Machine-learning estimates for known or invented materials (not calculations)

1. Fm-3m Ag(110) on I-42d CdSnAs2(110): ML-r2SCAN+rVV10 with HSE06 band edges (remark: this method failed a lab check) electron barrier -0.2 eV
2. Fm-3m Pt(100) on Cmce BaB2Se6(001): ML-r2SCAN+rVV10 with HSE06 band edges (remark: this method failed a lab check) electron barrier 1.6 eV
3. Fm-3m NiSi2(111) on Pna21 MgSiN2(100): ML-r2SCAN+rVV10 with HSE06 band edges (remark: this method failed a lab check) electron barrier 2.8 eV
4. rhombohedral Ba<sub>3</sub>Nb<sub>2</sub>O<sub>8</sub>(0001) covered by hexagonal Y<sub>5</sub>Ge<sub>3</sub>(10-10): ML-r2SCAN+rVV10 with HSE06 band edges (remark: this method failed a lab check) electron barrier 0.6 eV